KYSi3Te2S6 in R-3m, (01-12) surface by ML-DFT-r2SCAN => adsorption energy of Cl by r2SCAN -0.63 eV
Hf4RhPd3 in Pm, (010) slab by an ML model of the study of adsorption in HSE06 (starting from r2SCAN+rVV10's structures) => adsorption energy of O by HSE06 -2.69 eV
Fe3Co in Pm-3m, (111) surface by ML-RPBE => adsorption energy of O by RPBE -0.62 eV
YLu2ScAl2O9 in P-1, (001) surface by an ML model of the study of adsorption in HSE06+D4 (starting from r2SCAN's structures) => adsorption energy of F by HSE06+D4 0.43 eV
Co3Cu4 in I4/mmm, (001) slab by ML-DFT-r2SCAN => adsorption energy of H by r2SCAN -0.13 eV
ZnSnTeO6 in P321, (10-10) slab by an ML model of the study of adsorption in HSE06+D4 (starting from r2SCAN's structures) => adsorption energy of H by HSE06+D4 -1.33 eV
SnMo3 in R-3m, (0001) surface by ML-BEEF-vdW, on RPBE's structures => adsorption energy of O by BEEF-vdW -0.16 eV
Mo3InSi5 in Fmm2, (010) slab by ML-RPBE => adsorption energy of O by RPBE -0.39 eV
AgCuInGaTe4 in I-4, (100) surface by ML-RPBE => adsorption energy of N by RPBE 1.85 eV
GdRhTe in P63mc, (11-20) slab by ML-RPBE => adsorption energy of O by RPBE -1.04 eV
Ta3Ni in Cmcm, (110) slab by ML-DFT-r2SCAN => adsorption energy of NH3 by r2SCAN -1.20 eV
InZr2Te4 in P2/m, (11-1) slab by an ML model of the study of adsorption in HSE06 (starting from r2SCAN's structures) => adsorption energy of N by HSE06 0.26 eV
NiRh in I41/amd, (112) slab by ML-DFT-r2SCAN => adsorption energy of H by r2SCAN -0.61 eV
PdPu5 in Cmmm, (131) slab by ML-DFT-r2SCAN => adsorption energy of H by r2SCAN -0.81 eV
Cu3S2 in R32, (10-14) surface by ML-RPBE => adsorption energy of N by RPBE 1.98 eV
Ca3Ir2O7 in Cmc21, (100) slab by ML-DFT-r2SCAN => adsorption energy of H by r2SCAN -0.35 eV
W4Al11 in Pmm2, (013) slab by ML-RPBE => adsorption energy of OH by RPBE -0.99 eV
Hf2ZrP in P42/n, (111) slab by ML-DFT-r2SCAN => adsorption energy of C by r2SCAN 0.23 eV
HfIn in P-6m2, (20-21) surface by ML-RPBE => adsorption energy of H by RPBE -0.63 eV
MnCo2InC in P4/mmm, (112) surface by ML-RPBE => adsorption energy of O by RPBE -0.15 eV
Au2LaB18 in P4/mmm, (110) slab by an ML model of the study of adsorption in HSE06+D4 (starting from r2SCAN's structures) => adsorption energy of CO by HSE06+D4 -1.85 eV
InNiO3 in R-3, (02-21) slab by an ML model of the study of adsorption in HSE06+D4 (starting from r2SCAN's structures) => adsorption energy of CO by HSE06+D4 -1.19 eV
CoPt2 in P-3m1, (0001) slab by ML-RPBE => adsorption energy of N by RPBE 1.62 eV
La2Ti2O7 in Fd-3m, (110) slab by an ML model of the study of adsorption in HSE06 (starting from r2SCAN's structures) => adsorption energy of O by HSE06 2.57 eV
Y3AsTe2 in R-3m, (0001) slab by ML-RPBE => adsorption energy of H by RPBE -0.83 eV
YAuRu2O6 in P1, (001) slab by ML-DFT-r2SCAN => adsorption energy of NH3 by r2SCAN -1.49 eV
Li2PtZn in F-43m, (210) slab by an ML model of the study of adsorption in HSE06 (starting from r2SCAN's structures) => adsorption energy of S by HSE06 -1.84 eV
Sn2PtO6 in Cmmm, (010) slab by an ML model of the study of adsorption in HSE06+D4 (starting from r2SCAN's structures) => adsorption energy of H2O by HSE06+D4 -1.52 eV
Ni21In6Sn2 in Fm-3m, (111) surface by ML-RPBE => adsorption energy of OH by RPBE 0.10 eV
CuTe2As3 in Cc, (11-1) slab by ML-DFT-r2SCAN => adsorption energy of N by r2SCAN 1.59 eV
Hf2Ni2Pd in P4/mbm, (201) slab by ML-DFT-r2SCAN => adsorption energy of S by r2SCAN -2.94 eV
Cu7Pt4Te in Immm, (001) slab by ML-DFT-r2SCAN => adsorption energy of O by r2SCAN 2.13 eV